Predictions of a model fitted to DFT for real and hypothetical materials (not calculations)

Q: What does ML-r2SCAN+rVV10 give for P-6m2 WN(0001) on P63/mmc Ti(0001)?
A: The contact potential is 0.88 eV.

Task: estimate the ML-r2SCAN+rVV10 result for As<sub>2</sub>Sb (space group C2/m, no. 12).
Answer: resistivity times mean free path along best axis 28.3 ×10⁻¹⁶ Ω m²

Q: What does ML-DFT (r2SCAN) give for Be<sub>35</sub>InO<sub>36</sub> (space group P3m1, no. 156)?
A: The magnetic moment is 0.002 μB per atom.

Task: estimate the ML-DFT (r2SCAN) result for Ni2TiO4 (space group P-1).
Answer: estimated least direct gap 1.58 eV

Task: estimate the ML-DFT (r2SCAN) result for KO<sub>6</sub>RbV<sub>2</sub> (space group C2/c, no. 15).
Answer: volume 17.7 Å³ per atom

Task: estimate the ML-r2SCAN+rVV10 with HSE06 band edges result for the Cu<sub>2</sub>ZnGeSe<sub>4</sub>(001) (I-42m)/CaSe(100) (Fm-3m) heterointerface, fit 2.
Answer: conduction offset (film less substrate) -1.40 eV

Task: estimate the ML-DFT (r2SCAN) result for Ca<sub>2</sub>F<sub>2</sub>O<sub>2</sub> (space group C2/c, no. 15).
Answer: vibrational free energy (50 K) 55.4 meV/atom

Task: estimate the ML-r2SCAN+U shifted to the HSE06 gap result for F<sub>7</sub>Mg<sub>2</sub>NaRb<sub>2</sub> (space group I4/mmm, no. 139).
Answer: birefringence at long wavelengths 0.0012

Task: estimate the ML-r2SCAN+rVV10 with HSE06 band edges result for the CaZn<sub>2</sub>As<sub>2</sub>(0001) (P-3m1)/Be<sub>2</sub>C(111) (Fm-3m) heterointerface.
Answer: conduction offset (film less substrate) -0.59 eV

Task: estimate the ML-DFT (r2SCAN) result for BiCrGeNi<sub>3</sub> (space group P-62m, no. 189).
Answer: interband ε2 (1 eV) 37.7

Q: What does ML-r2SCAN+rVV10 and r2SCAN give for AlSb<sub>3</sub>Te<sub>6</sub> (space group P2<sub>1</sub>/m, no. 11)?
A: The strongest infrared line is 174 cm-1.

Q: What does ML-r2SCAN+rVV10 give for HgF (mercurous fluoride) (space group P2<sub>1</sub>/m, no. 11) (at 300 K)?
A: The frequency below which heat is carried (90%) is 152 cm-1.

Q: What does ML-DFT (r2SCAN) give for GeInN<sub>2</sub>Ni<sub>4</sub> (space group P-6m2, no. 187)?
A: The reflectance (450 nm) is 43.8 %.

Q: What does ML-DFT (r2SCAN) give for NaSr15Ti3Pt (space group C2)?
A: The universal anisotropy index is 0.91.

Task: estimate the ML-r2SCAN+rVV10 shifted to the HSE06 gap result for H<sub>8</sub>N<sub>4</sub>O<sub>2</sub>Si<sub>12</sub> (space group C2/m, no. 12).
Answer: refractive index at long wavelengths 2.20

Q: What does ML-r2SCAN shifted to the HSE06 gap give for AgBaCuSiTe<sub>4</sub> (space group P1, no. 1)?
A: The direct absorption at 589 nm is 6.7 per μm.